Machine-learning estimates for possibly hypothetical materials

With ML-r2SCAN, we obtain for YCaPd2 (space group P4/mmm) a reflectance (550 nm) of 59.3 %.
Calculations on ScTi3Ru4 (space group C2/m) with ML-r2SCAN yield a reflectance (550 nm) of 58.2 %.
With ML-r2SCAN, we obtain for Mg2Pt5AlB2 (space group P4/mbm) a reflectance (550 nm) of 52.5 %.
Calculations on LuCaGe (space group P3m1) with ML-r2SCAN yield a reflectance (550 nm) of 44.3 %.
Calculations on Zr4CBi2Al (space group P-3m1) with ML-r2SCAN yield a reflectance (550 nm) of 50.2 %.
Calculations on ZrRh6Al5 (space group Cmmm) with ML-r2SCAN yield a reflectance (550 nm) of 44.8 %.
Calculations on VW (space group Cm) with ML-r2SCAN yield a reflectance (550 nm) of 56.4 %.
Calculations on La2Pd6Sn (space group P-3m1) with ML-r2SCAN yield a reflectance (550 nm) of 51.1 %.
With ML-r2SCAN, we obtain for SrZnGe5Sb2C3 (space group P21/m) a reflectance (550 nm) of 41.1 %.
With ML-r2SCAN, we obtain for Cu2Ag5Zn2 (space group C2/m) a reflectance (550 nm) of 84.7 %.
With ML-r2SCAN, we obtain for Sc4GaCPb (space group Cmcm) a reflectance (550 nm) of 46.1 %.
Calculations on AlRh5Pt2 (space group I4/mmm) with ML-r2SCAN yield a reflectance (550 nm) of 73.9 %.
Calculations on Sc2FSbSi2 (space group Fmmm) with ML-r2SCAN yield a reflectance (550 nm) of 49.1 %.
Calculations on NaCd4SbP2 (space group R-3m) with ML-r2SCAN+rVV10 yield a reflectance (550 nm) of 40.3 %.
Calculations on Cs2MgSn6Ge2Pt11 (space group Cmcm) with ML-r2SCAN yield a reflectance (550 nm) of 50.7 %.
With ML-r2SCAN, we obtain for Ba2Zr2Sc (space group C2/m) a reflectance (550 nm) of 55.2 %.